{"formula": "AcI3 (actinium iodide)", "sg": "Cmcm", "xc": "ML-r2SCAN+rVV10", "speed of sound (transverse waves) [km s⁻¹]": 1.38}